HfTi2C2 [Cmmm] was studied in ML-DFT-r2SCAN, where its shear modulus equals 120 GPa.

Within ML-DFT-r2SCAN, Sr4HoO10B3 [Cm] is found to have a r2SCAN-BTE orientationally averaged lattice thermal conductivity at room temperature in the isotopically pure limit of 1.19 W/m-K.

Pb5Bi4Sn2Te13 (lead bismuth tin telluride) [P-1] was studied in ML-DFT-r2SCAN, where its bulk modulus B0 equals 28.1 GPa.

A (101)-oriented surface of K7RaBe7P15 (potassium radium beryllium phosphide) [Cc] (from the bulk band edges) was studied in ML-DFT-r2SCAN, where its valence band maximum below the vacuum level equals 3.68 eV.

Within ML-r2SCAN+rVV10, ordered AlSb0.5As0.5 [I-42d] is found to have an effective mass of holes of 0.48 mₑ.

A neutral vacant Pd site (Va_Pd) in Gd-Er-Pd-Au compound Gd3ErPd12Au8 [R3] (Pd-rich limit) was studied in ML-DFT-r2SCAN, where its defect formation enthalpy ΔHf equals 0.79 eV.

Within ML-DFT-r2SCAN, Sc7YO8F8 [P2_1/c] is found to have a shear modulus of 64 GPa.

A (3-1-21)-oriented surface of W-Al compound WAl6 [R-3] was studied in ML-r2SCAN+rVV10, where its work function φ equals 4.25 eV.

Within ML-r2SCAN+rVV10, a neutral vacant Zn site (Va_Zn) in ordered Hg0.25Zn0.75Se [Pmn2_1] (Zn-rich limit) is found to have a defect formation enthalpy ΔHf of 3.31 eV.

Within ML-r2SCAN+rVV10 with HSE06 band edges, R-3m Sb(0001) on R-3 NiTiO3(0001) (remark: this method failed a lab check) is found to have an n-type barrier height of 2.16 eV.

Within ML-DFT-r2SCAN, the largely disordered CuHf/a-ZrO2 interface, with 7 interfacial O atoms per nm² (remark: a learned potential made the glass; this method failed a lab check) is found to have an effective metal work function of 3.61 eV.

Within ML-r2SCAN+rVV10 with HSE06 band edges, phosphorene monolayer supported on NbN(100) (remark: this method failed a lab check) is found to have an n-type barrier height of 0.16 eV.